Surrogate-model predictions

4H-silicon carbide, complex of a Cu interstitial and an In-on-C substitution by ML-HSE (remark: shallow levels aren't counted) => trap depth Ec − Et (+/2+) 2.58 eV